Output of a DFT surrogate for possibly hypothetical materials (not simulated directly):

Q: What does ML-r2SCAN with HSE06 band edges give for a native oxygen interstitial in NaLa(SeO4)2 [P-1] (remark: further charges may be stable)?
A: The (0/−) defect level above the top of the valence band is 3.06 eV.

Task: estimate the ML-DD-RSH-CAM result for nitrogen replacing selenium in CuGa2AsSe2 [I-4m2] (remark: further charges may be stable).
Answer: (0/−) defect level above the top of the valence band 0.58 eV